Surrogate-model predictions

GaAs, Cuᵢ diffusion, neutral | surrogate r2SCAN meta-GGA | migration barrier: 0.3 eV
cubic Sc₂O₃, Cl(O)–Zr(Sc) center | ML-predicted HSE06 hybrid DFT | binding energy (positive if they attract) (between neutral defects): 0.89 eV
Si, Feᵢ–Siᵢ center | estimated HSE06 hybrid DFT | binding energy (positive if they attract) (Fe_i(0) + Si_i(-1) → Fe_i–Si_i(-1)): 1.55 eV
Ru [P63/mmc], O migration by the vacancy mechanism, hcp, on Ru's site, paired with a vacancy of Ru | estimated r2SCAN meta-GGA | migration barrier: 1.68 eV
monoclinic ZrO₂, Coᵢ diffusion, neutral | ML-HSE06 hybrid DFT | migration barrier: 2.03 eV
3C-SiC, v(C)-mediated Ti(C) diffusion, +1 charge state | ML-estimated HSE06 hybrid DFT | migration barrier: 6.02 eV
Al2O3 [C2/m], Re migration by the interstitial mechanism, θ-phase, charge +1 | ML-predicted HSE06 hybrid DFT | migration barrier: 1.02 eV
sinoite (Si₂N₂O), O(N)–Cuᵢ center | estimated HSE06 hybrid DFT | binding energy (positive if they attract) (Fermi level at the valence band's top): -1.76 eV
alpha-quartz SiO2 [P3221], As on Si's site next to Li on Si's site | ML-HSE06 hybrid DFT | binding energy (positive if they attract) (As_Si(-1) + Li_Si(-3) → As_Si–Li_Si(-4)): -1.42 eV
In2O3 [Ia-3], N migration by the interstitial mechanism, bixbyite, charge +1 | estimated r2SCAN meta-GGA | migration barrier: 1.69 eV
C [Fd-3m], Te on C's site next to Te on C's site | ML-estimated HSE06 hybrid DFT | binding energy (positive if they attract) (between neutral defects): 0.91 eV
GaSb [F-43m], Ta migration by the interstitial mechanism, zinc-blende, charge 0 | surrogate HSE06 hybrid DFT | migration barrier: 1.42 eV
beta-Ga₂O₃ [#12], Be(Ga)–Nb(Ga) center | ML-estimated HSE06 hybrid DFT | binding energy (positive if they attract) (between neutral defects): 3.01 eV
wurtzite AlN [P63mc], Sr on Al's site next to interstitial H | ML-predicted HSE06 hybrid DFT (remark: shallow levels aren't counted) | transition level above valence band (+1/0): 0.64 eV
GaN, Br(N)–Nb(Ga) center | ML-predicted HSE06 hybrid DFT | binding energy (positive if they attract) (Fermi level at the conduction band's bottom): 0.71 eV
ZnTe, Hᵢ diffusion, -1 charge state | ML-predicted r2SCAN meta-GGA | migration barrier: 0.84 eV
InGaZnO₄ [#10], I(O)–Mg(In) center, ordered arrangement of the alloy atoms | ML-HSE06 hybrid DFT | binding energy (positive if they attract) (I_O(+1) + Mg_In(0) → I_O–Mg_In(+1)): 1.19 eV
monoclinic HfO2 [P21/c], Se on O's site next to a vacancy of Hf | ML-HSE06 hybrid DFT (remark: shallow levels aren't counted) | transition level below conduction band (+4/+2): 4.2 eV
fluorite CaF₂, Ag(Ca)–Si(Ca) center | estimated HSE06 hybrid DFT | binding energy (positive if they attract) (Ag_Ca(0) + Si_Ca(+2) → Ag_Ca–Si_Ca(+2)): 0.61 eV
zinc-blende ZnS [#216], Mo(Zn)–Na(Zn) center | estimated HSE06 hybrid DFT (remark: shallow levels aren't counted) | transition level above valence band (+1/0): 1.46 eV
ZnO, Cl(O)–Beᵢ center | surrogate HSE06 hybrid DFT | binding energy (positive if they attract) (Cl_O(+1) + Be_i(+2) → Cl_O–Be_i(+3)): -1.07 eV
hexagonal La₂O₃, Beᵢ diffusion, neutral | surrogate r2SCAN meta-GGA | migration barrier: 1.22 eV
SiGe [F-43m], C migration by the interstitial mechanism, ordered zinc-blende, charge -2 | surrogate HSE06 hybrid DFT | migration barrier: 0.9 eV
wurtzite BeO, Si(O)–Fᵢ center | ML-predicted HSE06 hybrid DFT (remark: shallow levels aren't counted) | transition level above valence band (+2/+1): 2.65 eV